Estimates from a network trained on simulations for known or invented materials

With ML-r2SCAN meta-GGA, we obtain for an isolated Pt impurity in Fe (Im-3m) an E<sub>sol</sub> relative to the pure solute element of -0.25 eV.
Calculations on interstitial U in CsScUSe5 (Cmcm) with ML-HSE06 hybrid DFT (remark: further charges may be stable) yield a (+1/0) defect level above the top of the valence band of 1.52 eV.
With ML-r2SCAN meta-GGA, we obtain for the Ca-Y-Mg compound CaY<sub>2</sub>Mg<sub>2</sub> (P4/mbm) an estimated band gap of 0.00 eV.
Calculations on Hg<sub>2</sub>GeSiP<sub>4</sub> (I-4) with ML-r2SCAN, quasi-harmonic to first order yield a direction-averaged linear expansion coefficient α<sub>L</sub>(300 K) computed with the r2SCAN functional of 6.7 ppm/K.
Calculations on Sc<sub>3</sub>Tc on amorphous zirconia with ML-r2SCAN meta-GGA (remark: a learned potential made the glass; this method failed a lab check) yield an EWF of 3.57 eV.
Calculations on the 1L-WSSe (S side down)/Ti<sub>2</sub>CCl<sub>2</sub> interface with ML-r2SCAN+rVV10 yield an unrelaxed W<sub>sep</sub> of 0.29 J/m2.
Calculations on iron silver gallium telluride (Fe<sub>16</sub>Ag<sub>2</sub>Ga<sub>5</sub>Te<sub>4</sub>) (P4/mmm) with ML-r2SCAN meta-GGA yield a formation energy of -0.01 eV/atom.
With ML-r2SCAN with HSE06 band edges, we obtain for the interface between copper dialuminide and gallium nitride (000-1) (remark: this method failed a lab check) a Schottky barrier to the conduction band of 0.45 eV.
Calculations on molybdenum tungsten nitride (MoW<sub>3</sub>N<sub>8</sub>) (Immm) with ML-TASK yield an estimated band gap of 0.00 eV.
With ML-HSE06 hybrid DFT, we obtain for amorphous La<sub>0.45</sub>Si<sub>0.31</sub>Ti<sub>0.24</sub>O<sub>1.06</sub>N<sub>0.476</sub> (remark: a learned potential made the glass) an estimated bandgap energy with band tails included of 3.60 eV.
Calculations on interstitial fluorine (F<sub>i</sub>) diffusion in manganese nickel mercury fluoride (Mn<sub>2</sub>NiHgF<sub>12</sub>) (C2/m) (ion charge: -1, path: the easiest) with ML-HSE06 on a learned potential's paths yield a migration barrier of 0.52 eV.
Calculations on platinum(100) on Bi<sub>12</sub>GeO<sub>20</sub>(100) with ML-r2SCAN+rVV10 with HSE06 band edges (remark: this method failed a lab check) yield a Schottky barrier to the conduction band of 1.39 eV.
With ML-r2SCAN+rVV10, we obtain for potassium sodium antimonide (K<sub>2</sub>NaSb) (F-43m) a CBM effective mass of 0.163 m₀.
Calculations on tin(100) on sodium oxide (111) with ML-r2SCAN+rVV10 with HSE06 band edges yield a Schottky barrier to the conduction band of 2.13 eV.
With ML-r2SCAN+rVV10, we obtain for Cu<sub>3</sub>Au(111) on magnesium fluoride (110) (remark: this method failed a lab check) an interface separation energy of 0.54 J/m2.
Calculations on aluminum chromium oxide (Al<sub>2</sub>Cr<sub>3</sub>O<sub>12</sub>) (P2<sub>1</sub>/c) with ML-r2SCANh yield an estimated band gap of 3.49 eV.